Surrogate-model predictions

P63/mmc Ho(10-11) on Fm-3m La(111); surrogate r2SCAN+rVV10; work of separation: 1.96 J/m²
NbAs(001)/Hf$_2$N$_2$S(01-11) stack; surrogate r2SCAN+rVV10 (remark: this method failed a lab check: work of separation); work of separation: 2.51 J/m²
TaB$_2$(10-12)/AlF$_3$(01-12) stack; surrogate r2SCAN+rVV10 (remark: this method failed a lab check: work of separation); work of separation: 0.68 J/m²
Zr$_3$AlN(021)/HfB$_2$(10-11) stack; surrogate r2SCAN+rVV10; work of separation: 4.03 J/m²
P63/mmc Ru(10-10) on R-3m SrSn2As2(0001); surrogate r2SCAN+rVV10; work of separation: 2.41 J/m²
I-42d CuInSe2(110) on Cmc21 BaMgF4(010); surrogate r2SCAN+rVV10; work of separation: 0.52 J/m²
In(110)/LiO(10-12) stack; surrogate r2SCAN+rVV10 (remark: this method failed a lab check: work of separation); work of separation: 1.03 J/m²
Pt(111) on S-ended Ti2SC(0001) (211 MAX structure); surrogate r2SCAN+rVV10 (remark: this method has passed no lab check, and failed one on pairs that react); work of separation: 1.88 J/m²
Cs$_2$PbCl$_6$(111)/LiI(111) stack; surrogate r2SCAN+rVV10; work of separation: 0.36 J/m²
P-4m2 InGaSb2(001) [zincblende (100)] on F-43m InSb(100); surrogate r2SCAN+rVV10; work of separation: 1.57 J/m²
P4/mmm FeNi(100) on Cmc21 Sr2Nb2O7(010); surrogate r2SCAN+rVV10 (remark: this method failed a lab check: work of separation); work of separation: 1.34 J/m²
Fm-3m NaBr(100) on Pnma LaAsTe(101); surrogate r2SCAN+rVV10; work of separation: 0.37 J/m²
NdPt$_2$(111)/Pt(110) stack; surrogate r2SCAN+rVV10; work of separation: 4.69 J/m²
YSb(100)/MgO(100) stack; surrogate r2SCAN+rVV10 (remark: this method failed a lab check: work of separation); work of separation: 0.57 J/m²
V$_2$AlC(10-10)/V(110) stack; surrogate r2SCAN+rVV10; work of separation: 4.22 J/m²
Pr$_2$O$_2$Te(103)/RbF(100) stack; surrogate r2SCAN+rVV10; work of separation: 0.47 J/m²
Nb$_2$GaC(10-10)/BaZnOS(110) stack; surrogate r2SCAN+rVV10 (remark: this method failed a lab check: work of separation); work of separation: 1.87 J/m²
TaN(10-10) [P-62m]/Ba$_2$BiSbO$_6$(10-11) stack; surrogate r2SCAN+rVV10 (remark: this method failed a lab check: work of separation); work of separation: 3.08 J/m²
NiSb$_2$(101)/PtGe$_2$(101) stack; surrogate r2SCAN+rVV10; work of separation: 1.96 J/m²
P63/mmc Ti2InN(0001) on P63/mmc NiSb(10-11); surrogate r2SCAN+rVV10; work of separation: 3.68 J/m²
Mg$_2$Si(110)/YScO$_3$(001) stack; surrogate r2SCAN+rVV10; work of separation: 1.62 J/m²
CaTiO$_3$(010)/YTaO$_4$(001) stack; surrogate r2SCAN+rVV10; work of separation: 2.01 J/m²
Pmmn CuTe(001) on P-3m1 TiSe2(0001); surrogate r2SCAN+rVV10; work of separation: 0.34 J/m²
LiGa(111)/fcc Co(110) stack; surrogate r2SCAN+rVV10; work of separation: 2.47 J/m²